Estimated by a model fitted to DFT

Compound & Space group & System & Method & Remark & Result \\
\hline
zinc-blende GaAs & - & defect pair of a substitutional Na impurity at the Ga site and a Co interstitial defect (Na_Ga–Co_i) & estimated DFT-HSE06 & shallow levels aren't counted & transition level below conduction band (0/-1) 1.25 eV \\
4H-SiC & - & defect pair of a substitutional B impurity at the Si site and a Li interstitial defect (B_Si–Li_i) & ML-DFT-HSE06 & - & binding energy (positive if they attract) (Fermi level at mid-gap) 1.28 eV \\
diamond-cubic Si & Fd-3m, no. 227 & Ni interstitial migration, q=+2 & ML-DFT-r2SCAN & - & migration barrier 0.57 eV \\
c-In2O3 & - & defect pair of a substitutional N impurity at the O site and a substitutional Ta impurity at the In site (NO–TaIn) & estimated DFT-HSE06 & - & binding energy (positive if they attract) (between neutral defects) 1.91 eV \\
monoclinic ZrO2 & P2_1/c, no. 14 & defect pair of a substitutional Cl impurity at the O site and a substitutional Nb impurity at the Zr site (ClO–NbZr) & ML-predicted DFT-HSE06 & - & binding energy (positive if they attract) (Cl_O(+1) + Nb_Zr(+1) → Cl_O–Nb_Zr(+2)) -0.09 eV \\
alpha-Al2O3 & R-3c, no. 167 & defect pair of a substitutional Nb impurity at the Al site and a substitutional Ti impurity at the Al site (NbAl–TiAl) & ML-estimated DFT-HSE06 & - & binding energy (positive if they attract) (Nb_Al(0) + Ti_Al(0) → Nb_Al–Ti_Al(0)) 0.59 eV \\
o-HfO2 & Pca2_1, no. 29 & defect pair of a substitutional B impurity at the Hf site and the O self-interstitial (B_Hf–O_i) & ML-estimated DFT-HSE06 & - & binding energy (positive if they attract) (B_Hf(0) + O_i(+1) → B_Hf–O_i(+1)) 2 eV \\
sinoite (Si2N2O) & - & defect pair of a substitutional Zr impurity at the Si site and a K interstitial defect (Zr_Si–K_i) & estimated DFT-HSE06 & shallow levels aren't counted & transition level above valence band (+1/0) 4.73 eV \\
cubic GaSb & - & defect pair of a substitutional S impurity at the Sb site and a N interstitial defect (S_Sb–N_i) & surrogate DFT-HSE06 & - & binding energy (positive if they attract) (Fermi level at mid-gap) 0.95 eV \\
zinc-blende Si0.5Ge0.5 & - & defect pair of a substitutional C impurity at the Si site and a K interstitial defect (C_Si–K_i), ordered alloy & ML-predicted DFT-HSE06 & - & binding energy (positive if they attract) (Fermi level at mid-gap) 0.03 eV \\
zircon-type ZrSiO4 & - & defect pair of a substitutional F impurity at the O site and a substitutional I impurity at the O site (FO–IO) & estimated DFT-HSE06 & - & binding energy (positive if they attract) (between neutral defects) 2.14 eV \\
β-Si3N4 & - & defect pair of a Be interstitial defect and a K interstitial defect (Be_i–K_i) & estimated DFT-HSE06 & - & binding energy (positive if they attract) (Fermi level at mid-gap) -0.34 eV \\
quartz (SiO2) & P3_221, no. 154 & defect pair of a H interstitial defect and a K interstitial defect (H_i–K_i) & ML-DFT-HSE06 & - & binding energy (positive if they attract) (H_i(+1) + K_i(+1) → H_i–K_i(+2)) -0.99 eV \\
rutile SnO2 & P4_2/mnm, no. 136 & defect pair of a substitutional Al impurity at the Sn site and a Fe interstitial defect (Al_Sn–Fe_i) & ML-estimated DFT-HSE06 & - & binding energy (positive if they attract) (Al_Sn(-1) + Fe_i(+3) → Al_Sn–Fe_i(+2)) 2.12 eV \\
rhombohedral LiTaO3 & R3c, no. 161 & Hf interstitial migration, q=+4 & estimated DFT-r2SCAN & - & migration barrier 3.59 eV \\
MgO & Fm-3m & Na on Mg's site next to interstitial Co & ML-predicted DFT-HSE06 & - & binding energy (positive if they attract) (Fermi level at the conduction band's bottom) -0.11 eV \\
C & Fd-3m & Zn on C's site next to interstitial Cr & ML-predicted DFT-HSE06 & - & binding energy (positive if they attract) (between neutral defects) 7.03 eV \\
molybdenite (MoS2) & P6_3/mmc, no. 194 & defect pair of a substitutional F impurity at the S site and a substitutional Y impurity at the Mo site (FS–YMo) & ML-predicted DFT-HSE06 & - & binding energy (positive if they attract) (F_S(0) + Y_Mo(-2) → F_S–Y_Mo(-2)) 1.26 eV \\
WS2 & P63/mmc & As migration by the interstitial mechanism, bulk 2H, charge 0 & ML-estimated DFT-r2SCAN & - & migration barrier 0.67 eV \\
zinc-blende GaP & F-43m, no. 216 & defect pair of a substitutional Li impurity at the Ga site and a P vacancy (LiGa–VP) & surrogate DFT-HSE06 & - & binding energy (positive if they attract) (Li_Ga(-2) + v_P(0) → Li_Ga–v_P(-2)) 1.1 eV \\
A-La2O3 & - & defect pair of a substitutional Al impurity at the La site and a Cu interstitial defect (Al_La–Cu_i) & ML-estimated DFT-HSE06 & shallow levels aren't counted & transition level above valence band (+3/+2) 0.6 eV \\
zinc-blende InP & F-43m, no. 216 & defect pair of a substitutional B impurity at the In site and an In vacancy (BIn–VIn) & ML-DFT-HSE06 & - & binding energy (positive if they attract) (B_In(0) + v_In(-2) → B_In–v_In(-2)) 0.15 eV \\
ordered Hf0.5Zr0.5O2 & Pc, no. 7 & defect pair of a substitutional Be impurity at the Hf site and a substitutional Ti impurity at the Zr site (BeHf–TiZr), ordered alloy & estimated DFT-HSE06 & - & binding energy (positive if they attract) (Fermi level at the conduction band's bottom) -0.37 eV \\
zinc-blende BN & - & defect pair of a substitutional Cl impurity at the N site and a substitutional Ti impurity at the B site (ClN–TiB) & ML-predicted DFT-HSE06 & - & binding energy (positive if they attract) (Fermi level at mid-gap) -0.29 eV \\